Q: What does an ML model of the study of adsorption in HSE06 (starting from r2SCAN's structures) give for the Mg$_8$Ca$_3$SrP$_8$ (110) surface (space group #120)?
A: The adsorption energy E$_{ads}$ of H at the HSE06 level is 0.4 eV.

Task: estimate the ML-HSE06 result for Mn2ZrGeS6 (space group R3).
Answer: predicted band gap 1.1 eV